Estimated by a model fitted to DFT

With estimated HSE06, we obtain for Si on the O site next to W on the La site (Si_O–W_La) in A-type La2O3 (remark: shallow levels aren't counted) a (4-/5-) level relative to the valence band maximum of 5.29 eV. Calculations on Ca on the Ga site next to Ni in an interstitial position (Ca_Ga–Ni_i) in CuAu-type InGaAs2 (an ordered alloy) with ML-HSE06 yield a binding energy of the complex (Ca_Ga[1-] + Ni_i[2+] -> (Ca_Ga-Ni_i)[1+], positive = bound) of 0.71 eV. With ML-HSE06, we obtain for Fe on the Al site next to H in an interstitial position (Fe_Al–H_i) in 2H-AlN a binding energy of the complex (E_F at the VBM, positive = bound) of -0.15 eV. With estimated HSE06, we obtain for a Si antisite on the C site next to Sn on the C site (Si_C–Sn_C) in 4H-SiC a binding energy of the complex (E_F at the CBM, positive = bound) of -0.16 eV. With ML-predicted HSE06, we obtain for Fe on the In site next to Sn on the In site (Fe_In–Sn_In) in InGaZnO4 (space group P2/m) (an ordered alloy) (remark: shallow levels aren't counted) a (2+/1+) level relative to the valence band maximum of 0.03 eV. Calculations on Be on the Al site next to Ca on the Al site (Be_Al–Ca_Al) in sapphire (Al2O3) with surrogate HSE06 yield a binding energy of the complex (Be_Al[1+] + Ca_Al[1+] -> (Be_Al-Ca_Al)[2+], positive = bound) of 0.88 eV. With ML-HSE06, we obtain for a missing Ga atom next to vanadium in an interstitial position in monoclinic Ga2O3 (remark: shallow levels aren't counted) a (1+/0) level relative to the valence band maximum of 2.21 eV. With ML-estimated HSE06, we obtain for Mn on the Ga site next to S on the N site (Mn_Ga–S_N) in wurtzite GaN a binding energy of the complex (Mn_Ga[1-] + S_N[1+] -> (Mn_Ga-S_N)[0], positive = bound) of 0.85 eV. Calculations on C on the As site next to F on the As site (C_As–F_As) in B3 AlAs with ML-HSE06 yield a binding energy of the complex (C_As[1-] + F_As[1+] -> (C_As-F_As)[0], positive = bound) of 0.46 eV. With estimated HSE06, we obtain for interstitial Co next to interstitial Co in diamond cubic Si (space group Fd-3m) (remark: shallow levels aren't counted) a (2+/1+) level's depth below the conduction band minimum of 0.5 eV. With surrogate HSE06, we obtain for Sn on the Si site next to Cl in an interstitial position (Sn_Si–Cl_i) in sinoite (Si2N2O) a binding energy of the complex (Sn_Si[2-] + Cl_i[1-] -> (Sn_Si-Cl_i)[3-], positive = bound) of -0.32 eV. With ML-r2SCAN, we obtain for Fe interstitial migration in monoclinic HfO2 (q=+3) a migration barrier of 3.34 eV. Calculations on a missing W atom next to F in an interstitial position (v_W–F_i) in 2H-WSe2 (space group P6_3/mmc) with estimated HSE06 (remark: shallow levels aren't counted) yield a (2-/3-) level relative to the valence band maximum of 1.25 eV. Calculations on Fe on the Ti site next to Li in an interstitial position (Fe_Ti–Li_i) in anatase (TiO2) with ML-HSE06 yield a binding energy of the complex (Fe_Ti[0] + Li_i[1+] -> (Fe_Ti-Li_i)[1+], positive = bound) of 0.17 eV. With ML-predicted HSE06, we obtain for Ag on Zn's site next to C on Se's site in zinc-blende ZnSe (space group F-43m) (remark: shallow levels aren't counted) a (1+/1-) level relative to the valence band maximum of 0.58 eV. With ML-predicted HSE06, we obtain for interstitial Mn next to interstitial vanadium (V, which isn't a vacancy) in bixbyite In2O3 (space group Ia-3) (remark: shallow levels aren't counted) a (4+/3+) level relative to the valence band maximum of 1.26 eV. Calculations on Al on the Si site next to interstitial O (Al_Si–O_i) in alpha-quartz SiO2 with surrogate HSE06 (remark: shallow levels aren't counted) yield a (2+/1+) level relative to the valence band maximum of 0.24 eV. Calculations on F on the O site next to Li in an interstitial position (F_O–Li_i) in zincite (ZnO) with ML-HSE06 yield a binding energy of the complex (F_O[1+] + Li_i[1+] -> (F_O-Li_i)[2+], positive = bound) of -0.54 eV. With ML-predicted HSE06, we obtain for Cl on O's site next to Nb on Zr's site in monoclinic ZrO2 (space group P21/c) a binding energy of the complex (neutral defects, positive = bound) of 1.07 eV. Calculations on Ni interstitial migration in fluorite-type CaF2 (q=+1) with ML-predicted HSE06 yield a migration barrier of 1.63 eV. Calculations on Be on the Ga site next to Cr in an interstitial position (Be_Ga–Cr_i) in zincblende GaSb (space group F-43m) with ML-estimated HSE06 (remark: shallow levels aren't counted) yield a (0/1-) level's depth below the conduction band minimum of 0.01 eV. Calculations on Se on the As site next to Ti on the B site (Se_As–Ti_B) in c-BAs with estimated HSE06 (remark: shallow levels aren't counted) yield a (2+/1+) level relative to the valence band maximum of 0.28 eV. With estimated r2SCAN, we obtain for S interstitial migration in rutile SnO2 (q=-2) a migration barrier of 0.47 eV. Calculations on v_Zn-mediated Re_Zn diffusion in zincblende ZnTe (q=-3) with surrogate r2SCAN yield a migration barrier of 1.62 eV.